ML-DFT-PBEsol predicts that the (130) surface of V4ZnN4 (I4/m) has a surface energy of 1.44 J m-2.
ML-r²SCAN+rVV10 gives CoAl(110) on In2O3(01−12) (corundum structure) (remark: this method failed a lab check) an interfacial cleavage energy of 2.19 J m-2.
ML-DFT (r2SCAN) predicts that the (111) facet of RuMgGa (Pmmm) has a work function φ of 4.19 eV.
ML-r²SCAN with HSE06 band edges gives substitutional Ga on the Ge site (Ga_Ge) in barium metagermanate (P212121) (remark: further charges may be stable) a (+1/0) level relative to the valence band maximum of 1.18 eV.
ML-DFT (r2SCAN) gives amorphous B25.5Al7.6Ti3.6Mg3.2O60.1 (remark: a learned potential made the glass) a DC dielectric constant of 5.62.
ML-HSE06 with spin–orbit coupling predicts that the AlSb0.4375As0.5625–In0.5Al0.5As0.625Sb0.375 heterointerface (substrate: GaSb(001)) (remark: this method failed a lab check) has a valence band step from the second layer to the first layer of -0.08 eV.
ML-hybrid DFT (HSE06) gives Na8Tl3Cr2O19 (P21/c) an ion-clamped dielectric constant of 3.21.
ML-r²SCAN+rVV10 with HSE06 band edges gives substitutional F on the O site (F_O) in zirconium(IV) molybdate (C2/m) (remark: further charges may be stable) a (+1/0) level relative to the valence band maximum of 3.47 eV.